Estimated by a model fitted to DFT

- ZrO2 (P21/c), Zn migration by the vacancy mechanism, monoclinic, on Zr's site, paired with a vacancy of Zr, charge -6: ML-predicted HSE06 migration barrier 2.15 eV
- TiO₂ (#136), F diffusing interstitially, rutile, singly negative: estimated r2SCAN migration barrier 0.65 eV